Estimates from a network trained on simulations

formula & symmetry & method & remark & result \\
\hline
K2TeCl6 & Pnma, orthorhombic & ML-r2SCAN+rVV10 shifted to the HSE06 gap & - & coefficient of direct absorption for 589 nm light 0.0 per μm \\
CaYZn4 & Immm, orthorhombic & ML-r2SCAN & - & ε2^inter(1 eV) 32.2 \\
Sc3Be2Ga2 & Immm, orthorhombic & ML-r2SCAN & - & minimum principal-axis bare plasma energy ħω_p,min 2.45 eV \\
La4Pt3Te & Cmcm & ML-r2SCAN+rVV10 & - & volume-normalized absorption cross section of a small nanosphere in water (400–700 nm) 15.5 μm²/μm³ \\
Na2LiRe3O12 & I41cd, tetragonal & ML-r2SCAN & - & elastic stiffness constant C33 38 GPa \\
amorphous La58H42 at 1.802 g/cm³ & - & ML-r2SCAN with HSE06's shift & a learned potential made the glass; this method failed a lab check & index of refraction at 633 nm 2.244 \\
P21/c ZrO2(111) on R-3c GaF3(10-14) & - & ML-r2SCAN+rVV10 & - & minimum interfacial distance 1.87 Å \\
Be6SiCl16 & I-43m & ML-r2SCAN & - & net magnetic moment μ 0.000 μ_B/atom \\
Al2TiTe5 & C2/m, monoclinic & ML-r2SCAN+rVV10 & - & net magnetic moment μ 0.001 μ_B/atom \\
K2Mn(AsO4)2 & P-3, trigonal & ML-r2SCAN & - & cohesive energy 4.37 eV/atom \\
Be3Ge2As3 & Pm-3n & ML-r2SCAN & - & ε2^inter(5 eV) 9.5 \\
Cs3Ba2NpS6 & C2/m, monoclinic & ML-HSE06 & - & estimated minimum direct band gap with spin-orbit coupling 1.89 eV \\